Task: estimate the ML-r2SCAN+rVV10 result for a-As20Ga15Se65 (remark: a learned potential made the glass).
Answer: density 4.5 g/cc

Task: estimate the ML-r2SCAN+rVV10 result for the (11-21) surface plane of La-Ru-Sn compound La6RuSn2 [P-62m].
Answer: surface energy γ 0.9 J m⁻²

Q: What does an ML model of a dielectric-dependent hybrid + spin-orbit coupling give for the Sr0.5Pb0.5ZrO3/PbZrO3 interface, pseudomorphic on LaScO3(001) (remark: this method failed a lab check)?
A: The conduction band offset ΔEc (positive if lower in the first layer) is -0.9 eV.

Q: What does ML-r2SCAN give for the Sc-Re-Cu compound Sc2ReCu [Fm-3m]?
A: The plasma energy ħω_p is 4.1 eV.